Sr₂Al₂Ge(101) surface (Immm) was studied in an ML model of the study of adsorption in HSE06 (starting from r2SCAN's structures), where its DFT-HSE06 adsorption energy of atomic hydrogen equals -0.6 eV.
Ti₁₆Si₃₁As(101) surface (C2) was studied in an ML model of the study of adsorption in HSE06+D4 (starting from r2SCAN's structures), where its E_ads of OH (HSE06+D4) equals -1.4 eV.
Within ML-RPBE, Au₂Tc₃Sc(0001) surface (R3̄m) is found to have a RPBE ΔE_ads(*O) of 1.3 eV.
Fr₂Ti₂Te₉(101̄0) surface (P6₃/m) was studied in ML-RPBE, where its RPBE ΔE_ads(*N) equals 1.3 eV.
The (001) surface of La5AuSe4 (I4/mmm) was studied in an ML model of the study of adsorption in HSE06+D4 (starting from r2SCAN+rVV10's structures), where its ΔE_S* (HSE06+D4) equals -1.9 eV.
Within ML-RPBE, Sc₄SiS₂(111) surface (Cmmm) is found to have a RPBE ΔE_ads(*H) of -0.7 eV.
Within ML-RPBE, the (110) surface of ScTi2Mn (P4/nmm) is found to have a DFT-RPBE CO adsorption energy of -2.8 eV.
Within ML-r2SCAN, N₃Ta₂Si₃(0001) surface (P6₃/mcm) is found to have an E_ads(F) from r2SCAN of -1.8 eV.
Within an ML model of the study of adsorption in HSE06+D4 (starting from r2SCAN+rVV10's structures), LuFe₁₂B₆(101̄7) surface (R3̄m) is found to have a ΔE_S* (HSE06+D4) of -2.9 eV.
Within ML-RPBE, the (111) surface of LiTiInSiGe2 (F-43m) is found to have a DFT-RPBE CO adsorption energy of -0.6 eV.
Within ML-RPBE, Ca₃Al₃PdAu(110) surface (Immm) is found to have a RPBE ΔE_ads(*C) of 2.6 eV.
Within ML-RPBE, YNbAs₂(101̄10) surface (R3̄m) is found to have a DFT-RPBE NH₂ adsorption energy of -0.4 eV.
CaY₃Ge₃(011̄5) surface (R3̄m) was studied in ML-r2SCAN, where its E_ads(H) from r2SCAN equals -1.0 eV.
Within ML-r2SCAN, CrAu₆Al₂(111) surface (Fmmm) is found to have an E_ads(O) from r2SCAN of -0.4 eV.
Hf₅Ti₁₀Cr₂SnRu₁₄(221) surface (P4/mmm) was studied in ML-RPBE, where its RPBE ΔE_ads(*H) equals -0.9 eV.
Ta₃Ir₃Bi₂(011) surface (Amm2) was studied in ML-RPBE, where its RPBE ΔE_ads(*H) equals -0.5 eV.
NiPdMo₃O₁₂(100) surface (P2₁3) was studied in ML-RPBE, where its RPBE ΔE_ads(*H) equals -1.4 eV.
Within an ML model of the study of adsorption in HSE06 (starting from r2SCAN's structures), Na₇S₄(100) surface (P4̄3m) is found to have a DFT-HSE06 adsorption energy of atomic hydrogen of -0.5 eV.
Within ML-r2SCAN, the (0001) surface of Ca5Pb3O13 (P63/m) is found to have an E_ads(S) from r2SCAN of -0.2 eV.
Within ML-RPBE, KTi₉MoGa₂₆O₅(001) surface (I4mm) is found to have a RPBE ΔE_ads(*H) of -0.1 eV.
Within ML-RPBE, the (010) surface of MgFeIn2 (Cmcm) is found to have a DFT-RPBE CO adsorption energy of -0.5 eV.
Y₃CoSn(101) surface (P2₁/m) was studied in ML-RPBE, where its DFT-RPBE CO adsorption energy equals -2.2 eV.
Na₂PtRhSn₂(211) surface (P4mm) was studied in ML-RPBE, where its RPBE ΔE_ads(*O) equals 0.3 eV.
Hf₅Ru₁₀Se₁₈S₁₂(010) surface (Cm) was studied in ML-r2SCAN, where its E_ads(F) from r2SCAN equals -1.1 eV.
Within an ML model of the study of adsorption in HSE06+D4 (starting from r2SCAN's structures), ThGa₂Ag₃Pd₆Au₅(112) surface (P4/nmm) is found to have an E_ads of COOH (HSE06+D4) of -1.5 eV.
CrP₂(100) surface (Cmc2₁) was studied in ML-RPBE, where its DFT-RPBE CO adsorption energy equals -1.2 eV.
Within ML-RPBE, the (211) surface of Li2CoSn5 (I212121) is found to have a RPBE ΔE_ads(*H) of 0.0 eV.
Within an ML model of the study of adsorption in HSE06 (starting from r2SCAN's structures), Cd₃Co₈Sn₂O₁₈(130) surface (Imm2) is found to have a DFT-HSE06 adsorption energy of atomic fluorine of 0.0 eV.
The (2-1-14) surface of V6N5 (P3112) was studied in ML-RPBE, where its RPBE ΔE_ads(*H) equals -0.5 eV.
Hf₂NbC₃(015) surface (Immm) was studied in ML-RPBE, where its DFT-RPBE CO adsorption energy equals -0.8 eV.
Within ML-r2SCAN, Ni₄GaGe₃(010) surface (Pmc2₁) is found to have an E_ads(F) from r2SCAN of -0.8 eV.
Within an ML model of the study of adsorption in HSE06 (starting from r2SCAN's structures), TiNb₅C₅(001) surface (C2/m) is found to have a DFT-HSE06 adsorption energy of atomic chlorine of -2.4 eV.